These calculated values have been blurred a little, so none is exact

monoclinic ZrO2, complex of Ge occupying one Zr site and one N atom in place of a host O atom at nearest-neighbour separation by approximate HSE06 (remark: the host may rearrange around N_O(+3)) => binding energy (positive if they attract) (Ge_Zr(0) + N_O(+3) → Ge_Zr–N_O(+3)) 2.35 eV
SiC (space group F-43m), interstitial Li atoms in charge state +1, 3C by approximate r2SCAN => energy barrier for diffusion (excluding formation) (in all three dimensions) 1.8 eV
monoclinic HfO2, Sr substituting for Hf and Y at a site normally held by Hf side by side by approximate HSE06 => complex binding energy, Sr_Hf(-2) + Y_Hf(-1) → Sr_Hf–Y_Hf(-3) -0.21 eV
wurtzite AlN, Be at a site normally held by Al and the Ca_Al substitutional defect on neighbouring sites by approximate HSE06 (remark: the host may rearrange around Be_Al–Ca_Al(+2); the host may rearrange around Be_Al–Ca_Al(+1)) => location of ε(+2/+1) above the valence band edge 0.17 eV
C-type Y2O3, F substituting for O paired with an extra, interstitial O atom by approximate HSE06 (remark: the host may rearrange around F_O–O_i(+1); F_O–O_i(-1) has rearranged away from the named sites) => thermodynamic charge transition level (+1/-1) from the valence band 1.61 eV
HfZrO4 (space group Pc), Sr_Hf-Ti_Hf complex, an ordered alloy by approximate HSE06 (remark: the host may rearrange around Sr_Hf–Ti_Hf(+1); a lower state of Sr_Hf–Ti_Hf(+1) may be missing; the host may rearrange around Sr_Hf–Ti_Hf(0)) => +1/0 ionization level above the VBM 1.14 eV
germanium, B_Ge-F_i pair by approximate HSE06 => binding energy (Fermi level at mid-gap) 0.38 eV
α-quartz SiO2, 1NN complex of Hf occupying one Si site with substitutional Sn on the Si site by approximate HSE06 => binding energy evaluated at the valence band's top 0.1 eV
diamond cubic Si (space group Fd-3m), In_Si-S_Si complex by approximate HSE06 => transition level above valence band (+1/0) 0.84 eV
corundum (Al2O3), nearest-neighbor pair of C on the Al site and a C_Al substitution by approximate HSE06 (remark: C_Al–C_Al(-6) may not be converged; the host may rearrange around C_Al(-3)) => association energy for C_Al(-3) + C_Al(-3) → C_Al–C_Al(-6) 3.18 eV
rutile GeO2 (space group P42/mnm), As on Ge's site next to F on O's site by approximate HSE06 => binding energy (positive if they attract) (As_Ge(+1) + F_O(+1) → As_Ge–F_O(+2)) -0.27 eV